Approximate values: calculated results with some random noise added.

For reference, the approximate r2SCAN with HSE06 band edges p-type SBH for BeCo/β-Ga2O3(100) (remark: this method failed its lab check) is about 3.7 eV.
The approximate hybrid DFT (HSE06) data give the metastable (+1/0) thermodynamic transition level below the conduction band edge for a Ca–vacancy defect pair (Ca_Ga–V_Ga) in monoclinic gallium(III) oxide (remark: Ca_Ga–v_Ga(0) can rearrange into a lower defect; Ca_Ga–v_Ga can rearrange into a lower defect) as about 4.18 eV.
The approximate r2SCAN with HSE06 band edges result for the p-type SBH of NiAl/AlN(0001) (remark: this method failed its lab check) is 2.87 eV.
Modelling In on Ga's site next to N on O's site in beta-Ga2O3 (C2/m) with approximate hybrid DFT (HSE06), one finds that the (+1/0) thermodynamic transition level above the valence band edge is 1.51 eV.
Approximate r2SCAN+rVV10 with HSE06 band edges puts the conduction-band edge of Cs2ZrCl6 above that of RbPrSe2 for a Cs2ZrCl6(111)/RbPrSe2(0001) junction (remark: 4f levels left out) at about -1.30 eV.
For Ga for Si in plane 2 (site 1, with 1 Ge and 3 Si as neighbours) at a contact of amorphous Ti0.62(Si,Ge)0.38 on Si0.5Ge0.5, sample 3, we find the approximate HSE06+SOC ΦBn shift to be about 0.25 eV.
In this work, the ΔE_seg (GaAs bulk → interface) for Fe substituting for Al or Ga at the Al0.25Ga0.75As/GaAs(001) interface (1.56 × 10¹⁴ atoms per square centimeter) at the approximate hybrid DFT (HSE06) level is about -0.01 eV.
Estimated (0/-2) thermodynamic transition level above the valence band edge for a Mg–Si defect pair (Mg_Al–Si_Al) in theta-aluminum oxide (C2/m) (approximate PBE0): 6.89 eV.
Our approximate DFT (r2SCAN) estimate of the ΔE_seg (In0.5Ga0.5As bulk → interface) for O substituting for As or P at the In0.5Ga0.5As/InP(001) interface (0.72 × 10¹⁴ atoms per square centimeter) is -0.18 eV.
